# Learned estimates of DFT results for known or invented materials

Formula  Symmetry  System  Theory  Defect formation enthalpy ΔH<sub>f</sub> [eV]
hexagonal Cu<sub>6</sub>InGe  P-6m2, No. 187  neutral V<sub>Ge</sub>, μ_Ge at the Ge-rich limit  ML-DFT (r2SCAN)  0.9
trigonal Cu<sub>3</sub>AlAs<sub>2</sub>  P3m1, No. 156  neutral V<sub>As</sub>, μ_As at the As-rich limit  ML-r2SCAN+rVV10  1.3
tetragonal YCr<sub>2</sub>MgAl<sub>2</sub>  P4mm, No. 99  neutral V<sub>Al</sub>, μ_Al at the Al-rich limit  ML-DFT (r2SCAN)  1.9
Mg2TiRh5B2  P4/mbm  neutral B vacancy, B-rich  ML-DFT (r2SCAN)  1.8
Mg4W3TeO16  P2  neutral W vacancy, W-rich  ML-DFT (r2SCAN)  14.7
cubic Pd<sub>7</sub>C  P-43m, No. 215  neutral V<sub>Pd</sub>, μ_Pd at the Pd-rich limit  ML-DFT (r2SCAN)  0.9
monoclinic Ca<sub>2</sub>Pd<sub>2</sub>In  C2/c, No. 15  neutral V<sub>Ca</sub>, μ_Ca at the Ca-rich limit  ML-DFT (r2SCAN)  2.5
CuAlS2  P-4m2  neutral Cu vacancy, Cu-rich  ML-DFT (r2SCAN)  0.4
orthorhombic YZrN  Pnma, No. 62  neutral V<sub>N</sub>, μ_N at the N-rich limit  ML-DFT (r2SCAN)  4.5
LaPtAuIn2  P4/nmm  neutral La vacancy, La-rich  ML-DFT (r2SCAN)  4.2
hexagonal V<sub>2</sub>CAu  P6<sub>3</sub>/mmc, No. 194  neutral Vac<sub>V</sub>, μ_V at the V-rich limit  ML-DFT (r2SCAN)  3.0
rhombohedral Ta<sub>3</sub>USnS<sub>2</sub>  R-3m, No. 166  neutral V<sub>S</sub>, μ_S at the S-rich limit  ML-DFT (r2SCAN)  4.1